These calculated values have been blurred a little, so none is exact

{"compound": "alpha-alumina", "space_group": "R3̄c", "system": "defect pair of Mg incorporated on the Al sublattice and Ga incorporated on the Al sublattice (Mg_Al–Ga_Al)", "method": "approximate HSE06", "transition level above valence band (+1/0) [eV]": 0.47}
{"compound": "GaN (gallium nitride)", "system": "defect pair of interstitial N and Sn incorporated on the Ga sublattice (Nᵢ–Sn_Ga)", "method": "approximate HSE06", "transition level above valence band (+1/0) [eV]": 2.25}
{"compound": "monoclinic zirconia", "space_group": "P2₁/c", "system": "defect pair of N incorporated on the O sublattice and Ga incorporated on the Zr sublattice (N_O–Ga_Zr)", "method": "approximate HSE06", "binding energy (positive if they attract) (between neutral defects) [eV]": 2.18}
{"compound": "monoclinic hafnium oxide", "space_group": "P2₁/c", "system": "defect pair of Sr incorporated on the Hf sublattice and Si incorporated on the Hf sublattice (Sr_Hf–Si_Hf)", "method": "approximate HSE06", "remark": "the host may rearrange around Si_Hf–Sr_Hf(+1); a lower state of Si_Hf–Sr_Hf(+1) may be missing; the host may rearrange around Si_Hf–Sr_Hf(0)", "transition level above valence band (+1/0) [eV]": 0.49}
{"compound": "α-quartz silica", "space_group": "P3₂21", "system": "defect pair of a vacant O site and Hf incorporated on the Si sublattice (Va_O–Hf_Si)", "method": "approximate HSE06", "remark": "at or just beyond a band edge in HSE06", "transition level above valence band (-1/-2) [eV]": 7.67}
{"compound": "ordered Hf₀.₅Zr₀.₅O₂", "space_group": "Pc", "system": "defect pair of a vacant O site and Mg incorporated on the Hf sublattice (Va_O–Mg_Hf), compositionally ordered alloy", "method": "approximate HSE06", "remark": "the host may rearrange around Mg_Hf(0)", "binding energy (positive if they attract) (between neutral defects) [eV]": 6.82}
{"compound": "β-gallium oxide", "space_group": "C2/m", "system": "defect pair of In incorporated on the Ga sublattice and Al incorporated on the Ga sublattice (In_Ga–Al_Ga)", "method": "approximate HSE06", "binding energy (positive if they attract) (Fermi level at mid-gap) [eV]": 0.09}
{"compound": "4H-SiC", "space_group": "P63mc", "system": "B on C's site next to Ge on Si's site", "method": "approximate HSE06", "binding energy (positive if they attract) (Fermi level at the valence band's top) [eV]": -0.49}